Approximate values: calculated results with some random noise added.

This section concerns Sb migration by the interstitial mechanism in InGaZnO4 (P2/m, ordered crystalline, charge +5) (remark: In r2SCAN a form with the displaced host atom further from the guest, or the host further rearranged, lies up to 0.8 eV below the lowest compact form; The lowest form's or the saddle's largest moves, in the smaller cell and then in HSE06, add up to over 0.8 Å, so HSE06's value is less sure), whose upper bound on the 3D migration barrier in approximate DFT-r2SCAN is 3.3 eV.
Density functional theory with approximate DFT-r2SCAN puts the upper bound on the 3D migration barrier for Pt_i diffusion in rutile SnO2 (+2 charge state) at 1.75 eV.
If you need the upper bound on the 3D migration barrier for Ga migration by the vacancy mechanism in AlN (P63mc, wurtzite, on Al's site, paired with a vacancy of Al, charge -3), approximate DFT-r2SCAN gives about 2.6 eV.
Modelling S_i diffusion in orthorhombic Si2N2O (-2 charge state) with approximate DFT-r2SCAN, one finds that the two-dimensional migration barrier ΔE_m in the (1 0 0) plane (upper limit) is about 3.69 eV.
The short answer is that the approximate DFT-r2SCAN two-dimensional migration barrier ΔE_m in the (1 0 0) plane (upper limit) for Mo_i diffusion in θ-Al2O3 (+2 charge state, unpaired electrons: 2) is about 1.38 eV.
For Vac_O-mediated F_O diffusion in polar orthorhombic HfO2 (+1 charge state) (remark: At the highest saddle the closed shell isn't the lowest electronic state; If the spin changes on the way, to 2 unpaired electrons, the barrier in r2SCAN could be as low as 2.42 eV; If the spin changes on the way, to 2 unpaired electrons, the barrier in HSE06 could be as low as 2.57 eV; In r2SCAN, in the smaller cell, this record's own spin lies at only 1.73 eV at the highest saddle of the path with 2 unpaired electrons), the upper bound on the 3D migration barrier at the approximate DFT-r2SCAN level of theory is 3.00 eV.
For reference, the approximate DFT-r2SCAN upper bound on the 3D migration barrier for Sb_i diffusion in rutile GeO2 (+5 charge state) is 3.63 eV.
What does approximate DFT-r2SCAN give for the upper bound on the 3D migration barrier of O_i diffusion in bulk 2H-WSe2 (neutral)? about 2.7 eV.
